ML-r2SCAN with HSE06's shift predicts that a-Ge0.35Si0.09S0.56 (remark: a learned potential made the glass; this method failed a lab check) has a predicted optical band gap (Tauc) of 1.50 eV.
ML-r2SCAN+rVV10 gives monoclinic K3Ta2AsTe11 (Cc) a hole effective mass mp* of 2.22 m0.
ML-r2SCAN+U predicts that triclinic Nb2NiBi4O12 (P-1) has a hole effective mass mp* of 4.0 m0.
ML-r2SCAN predicts that orthorhombic YMn2GaC (Cmcm) has an enthalpy of formation of -0.37 eV atom⁻¹.
ML-r2SCAN predicts that monoclinic Sr2In3Ir2 (C2/m) has an incompressibility of 68 GPa.
ML-HSE06 predicts that monoclinic Nd3Gd3In10O24 (P21/c) has an electronic contribution to the dielectric constant of 4.18.
ML-r2SCAN gives orthorhombic Zn2Au5Al (Pbam) a predicted band-gap energy of 0.00 eV.
ML-r2SCAN+U+rVV10 predicts that monoclinic C5H11CdNO6 (Cc) (remark: without LO-TO splitting) has an ω_max(Γ) of 3400 cm-1.
ML-r2SCAN gives rhombohedral CaGaON (R3m) a hole effective mass mp* of 1.43 m0.
ML-r2SCAN gives rhombohedral U2IrS (R-3m) a plasma frequency of 2.10 eV.
ML-HSE06 + spin-orbit coupling predicts that an Al0.8125Ga0.1875As0.8125P0.1875/GaP0.625As0.375 heterostructure grown on GaAs(001) (remark: this method failed a lab check) has a valence-band offset (first layer minus the second layer) of -0.37 eV.
ML-r2SCAN+rVV10 predicts that triclinic C12H16Br2CuN2O3 (P-1) has an enthalpy of formation of -0.26 eV atom⁻¹.
ML-r2SCAN predicts that the (0001) facet of trigonal BaPdTeSe6 (P312) has a surface energy per unit area of 0.32 J/m^2.
ML-r2SCAN with HSE06 band edges predicts that diamond(100) covered by Ni2Ge (remark: this method failed a lab check) has an electron Schottky barrier of 4.48 eV.
ML-RPBE predicts that the (10-1) facet of monoclinic Hf2AgAs (P21/m) has a RPBE adsorption energy of H of -0.30 eV.
ML-r2SCAN predicts that the (010) facet of orthorhombic Na5PS4Cl2 (Amm2) has a VBM depth below vacuum of 5.28 eV.
ML-r2SCAN with HSE06 band edges predicts that N-site S (S_N) in cubic ScN (Fm-3m) (remark: further charges may be stable) has a charge-state transition level (+/0) referenced to the VBM of 0.89 eV.
ML-r2SCAN+rVV10 with HSE06 band edges predicts that the NaTaO3(010) (orthorhombic perovskite structure)/In(101) interface has an electron Schottky barrier of 0.29 eV.
ML-HSE06 + spin-orbit coupling gives InP/In0.6875Al0.25Ga0.0625P on GaAs(001) (remark: this method failed a lab check) a conduction-band offset (second layer minus the first layer) of 0.39 eV.
ML-r2SCAN gives orthorhombic Ac3Si6N11 (Pmmn) an incompressibility of 170 GPa.
ML-r2SCAN predicts that orthorhombic Ca4Ge4P2N4O11 (Cmc21) has an average electron effective mass of 0.51 m0.
ML-r2SCAN gives tetragonal BaSr2La3Au12 (I422) an enthalpy of formation of -0.78 eV atom⁻¹.
ML-r2SCAN predicts that tetragonal Sr10Bi4O3 (I4/mmm) has a plasma frequency of 2.31 eV.
ML-r2SCAN+rVV10 gives cubic TiCoSb(110)/hexagonal BN(0001) (remark: this method failed a lab check) a separation work of 0.33 J/m^2.
an ML model of a dielectric-dependent hybrid + spin-orbit coupling predicts that a β-Ga0.75Al1.25O3/β-Ga2O3 heterostructure grown on β-Ga2O3(−201) (remark: this method failed a lab check) has a valence-band offset (first layer minus the second layer) of -0.26 eV.
ML-r2SCAN predicts that rhombohedral Bi4Se5S (R-3m) has an electronic contribution to the dielectric constant of 15.2.
ML-r2SCAN+rVV10 predicts that triclinic Cs2Gd4Cu2Te2Se3S3 (P-1) has a predicted band-gap energy of 1.09 eV.
ML-r2SCAN, quasi-harmonic to first order gives cubic GeC (F-43m) an αV/3 at 300 K (r2SCAN) of 3.2 ×10⁻⁶ K⁻¹.
ML-r2SCAN+rVV10 with HSE06 band edges predicts that the orthorhombic SrH2(100)/monoclinic As2Te3(001) heterojunction has a valence-band offset (film minus the substrate) of -1.35 eV.
ML-r2SCAN+rVV10 gives the (100) facet of monoclinic SnSe2 (P21/c) a VBM depth below vacuum of 6.17 eV.
ML-r2SCAN gives Ca4Ag4BAs3S12 (R3) a predicted band-gap energy of 2.37 eV.
ML-r2SCAN gives Zr3Al on an a-HfO2 substrate, with 2 interfacial O atoms per nm² (remark: a learned potential made the glass) an unrelaxed interfacial separation energy per unit area of 3.56 J/m^2.